Estimates from a network trained on simulations for possibly hypothetical materials (not first-principles results)

compound & symmetry & theory & electron effective mass [m_e] \\
\hline
Pb6Sb2O13 & Imm2 & ML-r2SCAN & 0.90 \\
C10H18N8S2 & C2/c & ML-r2SCAN+rVV10 & 4.7 \\